Estimated by a model fitted to DFT

[ML-predicted r²SCAN+rVV10] film of I4/mcm V5Si3(100) on Pm-3m BaMoO3(100): separation work = 3.66 J/m^2
[ML-predicted r²SCAN+rVV10] film of Fm-3m NbN(100) on P6_3/mmc Co(10-10): separation work = 2.64 J/m^2
[ML-predicted r²SCAN+rVV10] Ga(010) on ZnTiO3(10−14) (ilmenite structure) (remark: this method failed a lab check: a work of adhesion's change between two substrates): ideal work of separation (W_sep) = 0.85 J/m^2
[ML-predicted r²SCAN+rVV10] Cmcm CrB(010) on I-42d AgGaS2(101) (remark: this method failed a lab check: work of separation): separation work = 2.39 J/m^2